Crystal & Symmetry & System & Theory & Remark & Result \\
\hline
Zr & P6₃/mmc & dilute-limit Cu incorporation & ML-r2SCAN meta-GGA & - & ΔH_sol (elemental solute reference) 0.6 eV \\
single-layer GeS supported on CoSi₂(110) & - & - & ML-r2SCAN+rVV10 with HSE06 band edges & this method failed a lab check & electron barrier height 1.2 eV \\
CdSn₂Se₃(10-12) surface & P-3m1 & - & ML-r2SCAN+rVV10 & - & electron work function 4.2 eV \\
Nb2AlC on InAlP2(001) & - & - & ML-r2SCAN with HSE06 band edges & this method failed a lab check & electron barrier height 0.9 eV \\